Machine-learning estimates for possibly hypothetical materials

Calculations on ordered SrAlTa₀.₅Nb₀.₅O₅ (P2/c, #13) with ML-r2SCAN, without spin-orbit coupling, over all directions yield an electron effective mass of 2.28 mₑ.
Calculations on a R-3m TlBiTe₂(0001)/R-3m Bi₂Te₂Se(0001) stack with ML-r2SCAN+rVV10 with HSE06 band edges yield a hole barrier from TlBiTe₂ into Bi₂Te₂Se of 0.91 eV.
Calculations on an Ir(100) contact to antimonene monolayer with ML-r2SCAN+rVV10 with HSE06 band edges (remark: this method failed a lab check) yield a ΦBn of 1.00 eV.
With ML-r²SCAN, we obtain for Cr2 In1 Pd5 (Pbam, #55) an estimated energy gap of 0.00 eV.
With ML-r2SCAN+rVV10 with HSE06 band edges, we obtain for a Pmc2₁ AlGaN₂(100) [wurtzite (11-20)]/C2/c BiVO₄(010) stack a hole barrier from AlGaN₂ into BiVO₄ of 0.25 eV.
With ML-r2SCAN+rVV10, we obtain for Si₀.₇W₀.₃OxNy glass (N/(N+O) = 0.05) (remark: a learned potential made the glass) a Young's modulus E of 55 GPa.
With ML-r2SCAN with HSE06 band edges, we obtain for ZrRh₃ on top of β-Ga₂O₃(-201) (remark: this method failed a lab check) a ΦBn of 0.07 eV.
Calculations on Si₀.₈₉Mg₀.₀₉Y₀.₀₂OxNy glass (N/(N+O) = 0.39) with an ML model of a learned potential yield a mass density of 2.71 g/cm3.
Calculations on Ti4MnNi3Rh8 (P63/mmc) with ML-r²SCAN yield an intraband plasma frequency of 3.08 eV.
With an ML model of a dielectric-dependent hybrid + SOC, we obtain for the β-AlIn₀.₂₅Ga₀.₇₅O₃/β-Al₁.₂₅In₀.₅Ga₀.₂₅O₃ heterojunction (substrate: β-Al₀.₇₅Ga₁.₂₅O₃(−201)) (remark: this method failed a lab check) a hole barrier from β-AlIn₀.₂₅Ga₀.₇₅O₃ into β-Al₁.₂₅In₀.₅Ga₀.₂₅O₃ of -0.18 eV.
With ML-r2SCAN+rVV10, we obtain for Hf₀.₅₉Al₀.₃₅Zr₀.₀₆O₁.₈₂₅ glass (remark: a learned potential made the glass) a Young's modulus E of 154 GPa.
Calculations on CaInNi2SnRh3 (R3m) with ML-r²SCAN yield a bulk modulus B0 of 137 GPa.